Estimated by a model fitted to DFT

Calculations on the YScO3(001)/LaCrO3(100) interface with ML-r2SCAN+rVV10 yield a work of separation of 3.3 J m⁻². Calculations on a film of IrO$_2$(100) (P4$_2$/mnm) on Hf(0001) (P6$_3$/mmc) with ML-r2SCAN+rVV10 yield a work of separation of 6.5 J m⁻². Calculations on Pm-3m LaSn3(111) on Fm-3m VN(100) with ML-r2SCAN+rVV10 yield a work of separation of 1.1 J m⁻². With ML-r2SCAN+rVV10, we obtain for a film of TiAl(001) (P4/mmm) on BaNbO$_3$(100) (Pm-3m) a work of separation of 4.2 J m⁻². Calculations on P63/mmc Sm(0001) on I-42d CuGaS2(101) with ML-r2SCAN+rVV10 (remark: this method failed a lab check: work of separation) yield a work of separation of 2.5 J m⁻². With ML-r2SCAN+rVV10, we obtain for a film of SnS$_2$(0001) (P-3m1) on ZnS(0001)A (P6$_3$mc) a work of separation of 0.3 J m⁻². With ML-r2SCAN+rVV10, we obtain for a film of TiAl(110) (P4/mmm) on InN(10-10) (P6$_3$mc) (remark: this method failed a lab check: work of separation) a work of separation of 2.6 J m⁻². With ML-r2SCAN+rVV10, we obtain for Pm-3m FeCo(110) on Pm-3m BaNbO3(100) a work of separation of 2.7 J m⁻². With ML-r2SCAN+rVV10, we obtain for the interface between Ni(111) and GeO$_2$(0001) (quartz structure) (remark: this method failed a lab check: a work of adhesion's change between two substrates) a work of separation of 0.5 J m⁻². Calculations on a film of VB(111) (Cmcm) on V$_2$AlC(0001) (P6$_3$/mmc) with ML-r2SCAN+rVV10 yield a work of separation of 5.8 J m⁻². Calculations on P4/mmm FePd(001) on Pm-3m TaIr3(110) with ML-r2SCAN+rVV10 yield a work of separation of 5.8 J m⁻². Calculations on Cmcm CrB(111) on Fm-3m KBr(100) with ML-r2SCAN+rVV10 (remark: this method failed a lab check: work of separation) yield a work of separation of 0.4 J m⁻². With ML-r2SCAN+rVV10, we obtain for I4/mmm In(101) on Pnma LaAsTe(001) (remark: this method failed a lab check: work of separation) a work of separation of 0.9 J m⁻². Calculations on a film of LaCuO$_3$(01-12) (R-3c) on In$_2$S$_3$(001) (I4$_1$/amd) with ML-r2SCAN+rVV10 (remark: this method failed a lab check: work of separation) yield a work of separation of 1.3 J m⁻². Calculations on a film of TmIn$_3$(111) (Pm-3m) on IrGe$_4$(0001) (P3$_1$21) with ML-r2SCAN+rVV10 yield a work of separation of 2.3 J m⁻². With ML-r2SCAN+rVV10, we obtain for a film of Tc(10-11) (P6$_3$/mmc) on FeCo(110) (Pm-3m) a work of separation of 5.1 J m⁻².